| Compound | Space group | System | Functional | Remark | Result |
|---|---|---|---|---|---|
| Mg$_{3}$Ni$_{2}$Ga$_{9}$ | Immm | - | ML-r2SCAN+rVV10 | - | predicted VBM–CBM gap 0.0 eV |
| Fm-3m SrO(100) on Pm-3m BaSnO3(110) | - | - | ML-r2SCAN+rVV10 with HSE06 band edges | - | VBO (SrO − BaSnO$_{3}$) 1.8 eV |
| C$_{4}$H$_{2}$Cl$_{2}$N$_{4}$O$_{3}$ | P2$_{1}$/c | - | ML-DFT-r2SCAN | - | bulk modulus B$_{0}$ 12 GPa |
| a-SiO$_{2}$–MgO–Y$_{2}$O$_{3}$ (84.7 mol% SiO$_{2}$, 13.3 mol% MgO, 2 mol% Y$_{2}$O$_{3}$) | - | - | ML-DFT-r2SCAN | a learned potential made the glass | predicted E$_{gap}$ (incl. tail states) 4.7 eV |
| MnFeF6 | P1 | neutral F vacancy, F-rich | ML-r2SCAN+U | - | energy of formation 3.4 eV |
| MnRu$_{2}$Al$_{3}$ | P2/m | - | ML-DFT-PBEsol | - | resistivity ρ at 300 K 24 μΩ·cm |
| neodymium dititanate (Nd$_{2}$Ti$_{2}$O$_{7}$) | Fd$\bar{3}$m | - | ML-r2SCAN+U | - | m$_{h}$ 1.8 m_0 |
| MoIr$_{3}$ in contact with ZnO (000$\bar{1}$) | - | - | ML-r2SCAN with HSE06 band edges | this method failed a lab check | barrier height Φ$_{Bn}$ 0.2 eV |